Surrogate-model predictions

film of YN (100) on ferroelectric orthorhombic ZrO₂ (100); ML-r2SCAN+rVV10; work of separation 1.8 J/m2
film of trigonal La₂O₃ (01-11) on CuCl (100); ML-r2SCAN+rVV10; work of separation 0.8 J/m2
Cmcm VB(010) on Fd-3m LuRh2(100); ML-r2SCAN+rVV10; work of separation 4.8 J/m2
film of TiN (100) on TaB₂ (0001); ML-r2SCAN+rVV10; work of separation 2.8 J/m2